Learned estimates of DFT results for known or invented materials (not simulated directly).

| Crystal | System | Functional | Heat of solution from its element [eV] |
|---|---|---|---|
| Mo | Ir in dilute solid solution | ML-r2SCAN meta-GGA | 0.34 |